formula; symmetry; method; remark; top zone-centre optical mode [1/cm]
PmSmTlSeO3F7; P21/m; ML-DFT (r2SCAN); without LO-TO splitting; 880
GdInO2; Cmcm; ML-DFT (r2SCAN); without LO-TO splitting; 538
PdGeS3; C2/m; ML-r²SCAN+rVV10; without LO-TO splitting; 435
Ba4BiSbO8; Cmmm; ML-DFT (r2SCAN); without LO-TO splitting; 687
Na3Ca2SbO6; I41cd; ML-PBE0; without LO-TO splitting; 621
MgS2O6Cl2; P21; ML-r²SCAN+U; without LO-TO splitting; 1309
Bi4O2(SO4)S3; P-1; ML-DFT (r2SCAN); without LO-TO splitting; 721
ZnMn5Se6; C2/m; ML-DFT (r2SCAN); without LO-TO splitting; 201